Na3Sr2US6 in C2/m, monoclinic by ML-HSEsol → static dielectric constant ε0 11.2
Ni9Si (310) surface in P4/m, tetragonal by ML-PBEsol → surface energy per unit area 2.44 J m⁻²
non-crystalline (Al2O3)0.523(Ta2O5)0.279(SiO2)0.198 by ML-r2SCAN (remark: a learned potential made the glass) → formation energy E_f -3.04 eV atom⁻¹
TlVO2F2 in P2_1/m, monoclinic by ML-r2SCAN → electron effective mass 3.2 m0
GaFeMnNi in Pmmm, orthorhombic by ML-r2SCAN → intraband plasma frequency 4.54 eV
LaSc5In4 in Amm2, neutral In vacancy, In-rich by ML-r2SCAN → ΔEf 2.09 eV
germania (GeO2) in P3_121, trigonal, Ge-site Si by ML-HSE06 (remark: further charges may be stable) → (0/+1) CTL above the VBM 0.71 eV
ZnWO4 in P2/c, (010) surface by ML-r2SCAN+U+rVV10 → VBM depth below vacuum 7.54 eV
V2CrAg3H12F6 in P2_1/c, monoclinic by ML-HSE06 → electronic contribution to the dielectric constant 3.29
Fe contact to ZnO(10-10) by ML-r2SCAN with HSE06 band edges (remark: this method failed a lab check) → electron injection barrier 0.04 eV
Ti5Co2Te2 (100) surface in Cmce, orthorhombic by ML-r2SCAN → E_vac − EF 4.19 eV
SrP2 in P21/c, neutral Sr vacancy, Sr-rich by ML-r2SCAN+rVV10 → ΔEf 4.21 eV
PdF4(100) on top of BiSe2(100) by ML-r2SCAN+rVV10 with HSE06 band edges → VBO (film relative to the substrate) -1.94 eV
Li4MnNbW2O12 in P1 by ML-HSE06 → predicted band gap Eg 2.46 eV
amorphous Si68Ti25Y7 oxynitride with 33% N by ML-r2SCAN (remark: a learned potential made the glass) → formation energy E_f -2.32 eV atom⁻¹
AgCd2AlS4 in Cmmm, orthorhombic by ML-r2SCAN+rVV10 → electron effective mass 0.206 m0